Machine-learning estimates, not calculations

a ZnSb2O6(100)/ThOTe(001) junction was studied in ML-predicted r2SCAN+rVV10, where its ideal work of separation (W_sep) equals 0.32 J/m².
Fd-3m NdMg2(100) on Fm-3m InTe(100) was studied in ML-predicted r2SCAN+rVV10, where its ideal work of separation (W_sep) equals 1.78 J/m².
Pm-3m SmRh(100) on Fm-3m BaF2(110) was studied in ML-predicted r2SCAN+rVV10 (remark: this method failed a lab check: work of separation), where its ideal work of separation (W_sep) equals 0.92 J/m².
a ZrRh3(110)/TiW(110) [bcc (110)] junction was studied in ML-predicted r2SCAN+rVV10, where its ideal work of separation (W_sep) equals 5.33 J/m².
a Mo(100)/CoSi2(111) junction was studied in ML-predicted r2SCAN+rVV10, where its ideal work of separation (W_sep) equals 4.6 J/m².
Within ML-predicted r2SCAN+rVV10, a SrTl(110)/YB6(111) junction is found to have an ideal work of separation (W_sep) of 1.16 J/m².
Within ML-predicted r2SCAN+rVV10, a ZnGeN2(010)/LaTaO4(001) junction is found to have an ideal work of separation (W_sep) of 0.97 J/m².
a SnO(001)/AgBr(100) junction was studied in ML-predicted r2SCAN+rVV10, where its ideal work of separation (W_sep) equals 0.52 J/m².
the Nb-ended Nb2AlC(0001)–CuAu(101) interface was studied in ML-predicted r2SCAN+rVV10 (remark: this method has passed no lab check, and failed one on pairs that react), where its separation work equals 4.01 J/m².
a ThIr5(0001)/Cu3Al(100) junction was studied in ML-predicted r2SCAN+rVV10, where its ideal work of separation (W_sep) equals 4.6 J/m².
an YGa2(10-11)/Ba2Nb5O9(001) junction was studied in ML-predicted r2SCAN+rVV10, where its ideal work of separation (W_sep) equals 1.39 J/m².
a NiAs(10-10)/Pd7Se4(010) junction was studied in ML-predicted r2SCAN+rVV10, where its ideal work of separation (W_sep) equals 1.86 J/m².
a DyH2(111)/Sc3InN(111) junction was studied in ML-predicted r2SCAN+rVV10, where its ideal work of separation (W_sep) equals 2.11 J/m².
Within ML-predicted r2SCAN+rVV10, P-4m2 CdZnTe2(100) [zincblende (110)] on R3m MoS2(0001) is found to have an ideal work of separation (W_sep) of 0.22 J/m².
an AlNbO4(001)/LiRhO2(10-14) junction was studied in ML-predicted r2SCAN+rVV10, where its ideal work of separation (W_sep) equals 1.59 J/m².
a Ru4Si3(001)/Ru5Si3(010) junction was studied in ML-predicted r2SCAN+rVV10, where its ideal work of separation (W_sep) equals 5.52 J/m².
a Ca3Ti2O7(100)/ZrSe3(001) junction was studied in ML-predicted r2SCAN+rVV10, where its ideal work of separation (W_sep) equals 0.43 J/m².
a Cr2AlC(0001)/NbB(010) junction was studied in ML-predicted r2SCAN+rVV10, where its ideal work of separation (W_sep) equals 4.97 J/m².
Within ML-predicted r2SCAN+rVV10, a FePt(101)/GaF3(10-14) junction (remark: this method failed a lab check: work of separation) is found to have an ideal work of separation (W_sep) of 1.04 J/m².
Within ML-predicted r2SCAN+rVV10, a trigonal La2O3(0001)/Ag2BaSnS4(010) junction is found to have an ideal work of separation (W_sep) of 0.74 J/m².
Within ML-predicted r2SCAN+rVV10, a K2PtCl6(111)/MgAl2C2(0001) junction is found to have an ideal work of separation (W_sep) of 0.93 J/m².
Within ML-predicted r2SCAN+rVV10, the LaB6(111)–Sc(0001) interface (remark: this method has passed no lab check, and failed one on pairs that react) is found to have a separation work of 2.81 J/m².
Within ML-predicted r2SCAN+rVV10, a Sr2Nb2O7(010)/ThO2(110) junction is found to have an ideal work of separation (W_sep) of 1.79 J/m².
an Y5Ge3(10-10)/LiZn(100) junction was studied in ML-predicted r2SCAN+rVV10, where its ideal work of separation (W_sep) equals 1.61 J/m².
Within ML-predicted r2SCAN+rVV10, the MgSiN2(100)–Sr(111) interface (remark: this method failed its lab check) is found to have a separation work of 1.64 J/m².
a PtSi(100)/NbAs(103) junction was studied in ML-predicted r2SCAN+rVV10, where its ideal work of separation (W_sep) equals 1.94 J/m².
Within ML-predicted r2SCAN+rVV10, a Ni2Si(100)/Nb3Te4(10-10) junction is found to have an ideal work of separation (W_sep) of 1.98 J/m².
a Ga(100)/Yb(100) junction was studied in ML-predicted r2SCAN+rVV10, where its ideal work of separation (W_sep) equals 2.18 J/m².
an Ir(111)/LaMg3(111) junction was studied in ML-predicted r2SCAN+rVV10, where its ideal work of separation (W_sep) equals 4.15 J/m².
a BiI3(01-12)/LaN(100) junction was studied in ML-predicted r2SCAN+rVV10, where its ideal work of separation (W_sep) equals 0.6 J/m².
Within ML-predicted r2SCAN+rVV10, a TaB2(10-12)/TiO(20-1) junction is found to have an ideal work of separation (W_sep) of 3.2 J/m².
Within ML-predicted r2SCAN+rVV10, P6/mmm FeSn(0001) on Pm-3m RbHgF3(110) (remark: this method failed a lab check: work of separation) is found to have an ideal work of separation (W_sep) of 1.88 J/m².